{"compound": "Ra1 Se3 Si1", "space_group": "Pnma, no. 62", "system": "N replacing Se (NSe), in the growth limit that most favours this defect", "method": "ML-r²SCAN+rVV10 with HSE06 band edges", "remark": "further charges may be stable", "formation energy (EF = Eg/2) [eV]": 2.09}
{"compound": "K2 Np1 O16 P3 Zn4", "space_group": "P-1, no. 2", "system": "Zr replacing P (ZrP), in the growth limit that most favours this defect", "method": "ML-r²SCAN with HSE06 band edges", "remark": "further charges may be stable", "formation energy (EF = Eg/2) [eV]": 2.65}
{"compound": "Ca7NbSi4O17F", "space_group": "Pc", "system": "interstitial Al, in the growth that favours it most", "method": "ML-r²SCAN with HSE06 band edges", "remark": "further charges may be stable", "formation energy (EF = Eg/2) [eV]": 0.59}
{"compound": "Ca3 Ga8 P16 Sr9", "space_group": "Pnnm, no. 58", "system": "P self-interstitial (P_i), in the growth limit that most favours this defect", "method": "ML-r²SCAN+rVV10 with HSE06 band edges", "remark": "further charges may be stable", "formation energy (EF = Eg/2) [eV]": 1.50}
{"compound": "Al1 Mg1 Nd1 Se4", "space_group": "R3, no. 146", "system": "Se vacancy defect (VSe), in the growth limit that most favours this defect", "method": "ML-r²SCAN+rVV10 with HSE06 band edges", "remark": "further charges may be stable", "formation energy (EF = Eg/2) [eV]": 1.62}
{"compound": "CaGa2S4", "space_group": "Fddd", "system": "Li on Ca's site, in the growth that favours it most", "method": "ML-r²SCAN with HSE06 band edges", "remark": "further charges may be stable", "formation energy (EF = Eg/2) [eV]": 0.24}
{"compound": "Mg1 Se1", "space_group": "Cmmm, no. 65", "system": "Se antisite on the Mg site (SeMg), in the growth limit that most favours this defect", "method": "ML-r²SCAN+rVV10 with HSE06 band edges", "remark": "further charges may be stable", "formation energy (EF = Eg/2) [eV]": 1.46}
{"compound": "Hg1 Rh2 S4", "space_group": "Fd-3m, no. 227", "system": "Li replacing Hg (LiHg), in the growth limit that most favours this defect", "method": "ML-r²SCAN with HSE06 band edges", "remark": "further charges may be stable", "formation energy (EF = Eg/2) [eV]": 0.14}